Surrogate-model predictions

1. Ni(001) bonded to WSi-ended W$_5$Si$_3$(110): ML-predicted r²SCAN+rVV10 (remark: this method has passed no lab check, and failed one on pairs that react) work of interfacial separation per unit area 4.97 J/m2
2. P21/m Pt6Si5(001) on R-3m RbHoSe2(0001): ML-predicted r²SCAN+rVV10 (remark: this method failed a lab check: work of separation) interface separation energy 0.36 J/m2
3. Ga(010) bonded to brookite-structured TiO$_2$(110): ML-predicted r²SCAN+rVV10 (remark: this method failed a lab check: a work of adhesion's change between two substrates) work of interfacial separation per unit area 0.66 J/m2
4. Pna2$_1$ ZnSiN$_2$(010) with a Cmcm ScGe(001) overlayer: ML-predicted r²SCAN+rVV10 (remark: this method failed a lab check: work of separation) interface separation energy 2.09 J/m2
5. Im-3m Fe(100) on Fm-3m MgO(100): ML-predicted r²SCAN+rVV10 (remark: this method failed a lab check: work of separation) interface separation energy 2.32 J/m2
6. P$\bar{3}$m1 MgCl$_2$(0001) with a P$\bar{6}$2m CaAgP(10$\bar{1}$0) overlayer: ML-predicted r²SCAN+rVV10 interface separation energy 0.33 J/m2
7. I4/mcm TlInTe$_2$(100) with a F$\bar{4}$3m GaSb(111)A overlayer: ML-predicted r²SCAN+rVV10 interface separation energy 0.45 J/m2
8. Im$\bar{3}$m Mo(110) with a Pa$\bar{3}$ PdAs$_2$(110) overlayer: ML-predicted r²SCAN+rVV10 interface separation energy 3.38 J/m2